Learned estimates of DFT results

[ML-r²SCAN+rVV10 with HSE06 band edges] barium zinc fluoride (010) contacted by silver(111) (remark: this method failed a lab check): electron barrier = 1.97 eV